A fitted model's guesses for possibly hypothetical materials (not simulated directly)

ML-r²SCAN+rVV10 predicts that rhombohedral Ca3SnSe4 [R-3m] has an estimated band gap of 1.8 eV.
ML-r²SCAN+rVV10 gives tetragonal Ag2CdSiTe4 [I-4] (remark: without LO-TO splitting) a highest zone-center phonon frequency of 336 cm⁻¹.
ML-r2SCAN meta-GGA gives rhombohedral AgMn3Cr8S16 [R3m] a plasma frequency of 1.0 eV.
ML-HSE06 hybrid DFT gives triclinic YMgSiBO6 [P-1] a formation energy of -3.1 eV per atom.
ML-r²SCAN with HSE06 band edges predicts that In2AsP(001) with a Hf2Au overlayer (remark: this method failed a lab check) has an electron barrier of -0.1 eV.
ML-HSE06 hybrid DFT gives the oxygen self-interstitial (O_i) in triclinic H23C28BrN2O5 [P-1] (remark: further charges may be stable) a transition level above valence band (0/-1) of 2.5 eV.
ML-r²SCAN with HSE06 band edges predicts that the tin self-interstitial (Sn_i) in monoclinic RbSnPO4 [P2_1/m] (in the growth limit that most favours this defect) (remark: further charges may be stable) has a formation energy with Fermi level in mid gap of 2.4 eV.
ML-r²SCAN+rVV10 gives trigonal ZrPo2 [P-3m1] a shear modulus of 17 GPa.
ML-r2SCAN meta-GGA gives orthorhombic TaNbFeP2 [Pnma] a mean linear thermal expansion at 300 K of 7 ppm/K.
ML-r²SCAN+rVV10 with HSE06 band edges predicts that a Ga2AsP(100) [P-4m2] [zincblende (110)]/BaSnF6(10-10) [R-3] stack has a valence offset (film less substrate) of 6.2 eV.
ML-r²SCAN+rVV10 gives the Fe(110)–Ta-ended ε-TaN-type TaN(0001) interface (remark: this method failed a lab check) a work of separation of 5.7 J/m².
ML-r²SCAN with HSE06's shift gives non-crystalline GeO2–Al2O3–TiO2–Bi2O3 (76 mol% GeO2, 6.7 mol% Al2O3, 12.3 mol% TiO2, 5 mol% Bi2O3) (remark: a learned potential made the glass; this method failed a lab check) an estimated Tauc gap of 4.7 eV.